Estimates, from a fitted model

Columns: ML-estimated shear modulus [gigapascals]; ML-estimated polycrystalline Young's modulus [GPa]; ML-estimated Debye temperature θ_D [kelvin]; ML-estimated enthalpy of formation [eV per atom]; ML-estimated atomic volume [Å³]
Si₀.₇₈₄In₀.₀₁₆Co₆.₃₂W₀.₈₈ 97 260 433 -0.13 11.36
Ta₀.₃Nb₀.₇C₀.₉₆₄ (tantalum niobium carbide) 207 485 705 -0.74 11.02
Zn₂Ge (zinc germanide) 36.2 91 321 -0.04 17.98
intermetallic Rh₁.₁Mn₁.₉Sn 49.6 133 284 -0.33 15.48
monoclinic intermetallic Co₆Sn₅ (C2/c) 68 178 343 -0.11 15.88
intermetallic MgCdSn 23.5 57 241 -0.15 25.1
PdSiIr 80 213 308 -0.63 14.08
Ti₃GaC (titanium gallium carbide) 101 248 556 -0.69 14.18
SrSm₂Gd₂O₇ (strontium samarium gadolinium oxide) 66 162 386 -3.67 15.09
PrHoGe (praseodymium holmium germanide) 37.9 94 244 -0.81 26.8
Zr₆SiSn₃C₄ 83 206 410 -0.82 16.82
Hf₁₁Ge₈ (hafnium germanide) 85 210 313 -0.79 18.63
Ca0.6Fe0.4O (Fm-3m) 62 155 490 -2.55 12.71
Zr₀.₉Sc₀.₁O₁.₉₃₄₆ (zirconium scandium oxide) 86 226 572 -3.80 11.48
Cs₀.₉₄Rb₀.₀₆NdO₂ (cesium rubidium neodymium oxide) 38.0 100 280 -2.85 20.1
Ho₂BaSc₂O₇ (holmium barium scandium oxide) 83 204 472 -3.83 13.61